Learned estimates of DFT results for real and hypothetical materials.

With ML-r²SCAN+rVV10, we obtain for Mg$_4$IrTe$_3$ (Pm$\bar{3}$m, no. 221) an estimated band gap of 0.00 eV. With ML-DFT (r2SCAN), we obtain for RbRa$_4$O$_5$ (C2/m, no. 12) an estimated band gap of 0.00 eV. With ML-DFT (r2SCAN), we obtain for Sr$_4$AuGa (C2/c, no. 15) an estimated band gap of 0.00 eV. Calculations on Sr$_3$Ru$_2$Zn$_9$ (Immm, no. 71) with ML-DFT (r2SCAN) yield an estimated band gap of 0.00 eV.